# Output of a DFT surrogate for possibly hypothetical materials

[ML-r2SCAN] SrCaTi2N4 (space group P4mm): static dielectric constant = 30
[ML-r²SCAN+U] olivine-type cobalt(III) phosphate: shear modulus = 55 GPa
[ML-r²SCAN+rVV10] Al(100) (Fm-3m) deposited on NbB(001) (Cmcm), coincidence cell 2 (remark: this method failed a lab check): work of separation = 3.4 J/m²
[ML-r2SCAN] MoIr (20-23) surface (space group P-6m2): work function = 4.6 eV
[ML-r²SCAN on a learned potential's paths] AcScO3 (space group Imma), Ac migration by the vacancy mechanism, charge: 2, path: the easiest: migration barrier = 3.6 eV
[ML-r²SCAN+rVV10] Sr5HgSe6 (space group C2/m), T/K = 300: isotopically pure lattice thermal conductivity = 1.4 W/(m K)
[ML-HSE06] SrPdMoO6 (space group P312): predicted band gap = 2.8 eV
[ML-r2SCAN] YAgSiS4 (space group P-1): mean lattice thermal conductivity with one isotope of each element at 300 K by the Boltzmann equation in r2SCAN = 0.8 W/(m K)
[ML-HSE06] C26H22Sb2F2O2 (space group P-1): predicted band gap = 3.2 eV
[ML-r²SCANh] Ga30ReCN32 (space group Pbcn): predicted band gap = 1.2 eV
[ML-r2SCAN] Tm2Pt2Se2O11 (331) surface (space group Fd-3m): surface energy = 1.1 J/m²
[ML-r²SCAN+rVV10 with HSE06 band edges] AlSb(110) (F-43m)/Ge(111) (Fd-3m) heterojunction: valence offset (film less substrate) = -0.7 eV
[ML-r²SCAN+rVV10 with HSE06 band edges] TiSi2(001) (Fddd)/InSe(0001) (P63/mmc) (remark: this method failed a lab check): electron barrier = -0.2 eV
[ML-HSEsol] Ca2HgSe3 (space group Cmc21): electronic permittivity = 4.9
[ML-HSE06] CaAgScS3 (space group P21/m), Li on Ca's site (remark: further charges may be stable): transition level above valence band (+1/0) = 0.0 eV
[ML-r²SCAN+rVV10 with HSE06 band edges] 1L TiS3/1T-TaS2 (remark: this method failed a lab check): electron barrier = 0.6 eV
[ML-r²SCAN+rVV10] CaLaCuS3 (101) surface (space group Pnma): ionization potential = 5.0 eV
[ML-r²SCAN+rVV10] amorphous SiAlBaON (22.3 at.% Si, 14.3 at.% Al, 3.2 at.% Ba, 42.1 at.% O and 18.1 at.% N) (remark: a learned potential made the glass): Young's modulus = 121 GPa
[ML-r²SCAN+rVV10] InRhI6 (space group C2): mean electron effective mass = 1.5 electron masses
[ML-r²SCAN+rVV10] CuPd(110)/V-terminated V3Si(111) (remark: this method failed a lab check): work of separation = 4.0 J/m²
[ML-r²SCAN+rVV10] Be7HgPo4Te4 (space group R-3), neutral Te vacancy, Te-rich: formation energy = 3.0 eV
[ML-r2SCAN] a-HfO2–Bi3Re interface, with 7 interfacial O atoms per nm² (remark: a learned potential made the glass; this method failed a lab check): effective work function = 4.8 eV
[ML-r²SCAN+rVV10] P4/nbm BaAl2Te4(100) on I-42d CuGaS2(103) (remark: this method failed a lab check): work of separation = 0.5 J/m²
[ML-r²SCAN+U] BaInNi14Ir2O20 (001) surface (space group Cc), from the bulk band edges: ionization potential = 3.7 eV